formula; symmetry; method; bulk modulus [GPa]
BiSr4LiTe3; Pnma; ML-r2SCAN+rVV10; 33.5
Zr3Ge; P4_2/n; ML-DFT-PBEsol; 120